# Estimates from a network trained on simulations for possibly hypothetical materials (not calculations)

At the ML-DFT (r2SCAN) level, Ge and Sr on each other's sites in Sr2GeO4 in P21/c (charge: 0) shows a defect formation energy E_form of a closely spaced antisite pair of 6.15 eV.

At the ML-DFT (r2SCAN) level, the interchange of one B atom and one Na atom in Na2B4O7 in P-1 (charge: 0) shows a defect formation energy E_form of a closely spaced antisite pair of 3.57 eV.

According to ML-DFT (r2SCAN), the interchange of one Si atom and one Ir atom in iridium silicide IrSi in Pnma (charge: 0) has a defect formation energy E_form of a closely spaced antisite pair of 3.37 eV.

At the ML-DFT (r2SCAN) level, Au and In on each other's sites in AuIn2Se in Cmc21 (charge: 0) shows a defect formation energy E_form of a closely spaced antisite pair of 0.83 eV.